Estimated by a model fitted to DFT

Q: What does ML-estimated HSE06 give for the As-on-O substitution paired with the Sn vacancy at nearest-neighbour distance in cassiterite (SnO2)?
A: The pair binding energy at total charge +3 is 7.16 eV.

Task: estimate the ML-HSE06 result for substitutional Ge on the Ga sublattice next to a N atom occupying a Ga site in wurtzite GaN in P63mc (remark: shallow levels aren't counted).
Answer: transition level above valence band (+1/0) 2.22 eV

Q: What does ML-HSE06 give for a complex of Be in place of one Zr atom and Ge in place of one Zr atom in monoclinic ZrO2?
A: The binding energy associated with Be_Zr(0) + Ge_Zr(0) → Be_Zr–Ge_Zr(0) is 0.79 eV.

Task: estimate the ML-estimated HSE06 result for S on O's site next to interstitial K in β-Ga2O3.
Answer: stabilization energy of the pair in S_O(+4) + K_i(+1) → S_O–K_i(+5) -1.14 eV

Q: What does estimated HSE06 give for Ni_Al with a neighbouring V_Al carrying total charge -2 in wurtzite AlN?
A: The energy barrier for diffusion (excluding formation) is 2.52 eV.

Q: What does estimated HSE06 give for the first-neighbour pair formed by the F_Si substitutional defect and the Li interstitial in diamond cubic Si (remark: shallow levels aren't counted)?
A: The 0/-1 level, VBM-referenced is 1.05 eV.

Task: estimate the estimated HSE06 result for a nearest-neighbor pair of sulfur on the carbon site and nitrogen at a carbon site in 3C-SiC.
Answer: fixed-charge binding energy for N_C(+1) + S_C(+2) + 2 e⁻ → N_C–S_C(+1) -0.11 eV

Q: What does estimated HSE06 give for one P atom in place of a host Zr atom and one Sc atom in place of a host Hf atom side by side in Hf0.5Zr0.5O2 in hafnia's polar orthorhombic form, with Hf and Zr in alternate (001) planes (remark: shallow levels aren't counted)?
A: The ε(+2/+1) referenced to the valence band edge is 0.41 eV.

Task: estimate the ML-estimated HSE06 result for a single Ag atom replacing Hf and Cu on the Hf sublattice side by side in monoclinic HfO2 (remark: shallow levels aren't counted).
Answer: -5/-6 ionization level above the VBM 3.85 eV

Task: estimate the ML-estimated HSE06 result for an empty O lattice site paired with the O monovacancy at nearest-neighbour distance in HfSiO4 in I41/amd (remark: shallow levels aren't counted).
Answer: thermodynamic -3/-4 level above the valence band 6.93 eV

Task: estimate the ML-HSE06 result for one Cu atom in place of a host In atom and the Be_Ga substitutional defect side by side in In0.5Ga0.5As, with In and Ga in alternate (001) planes (the real alloy is mostly random).
Answer: binding energy (positive if they attract) (Be_Ga(-1) + Cu_In(-1) → Be_Ga–Cu_In(-2)) -0.22 eV

Q: What does ML-estimated HSE06 give for a complex of a single N atom replacing O and a single Mg atom replacing Ge at nearest-neighbour separation in quartz-type GeO2 (remark: shallow levels aren't counted)?
A: The thermodynamic charge transition level (0/-1) from the valence band is 3.37 eV.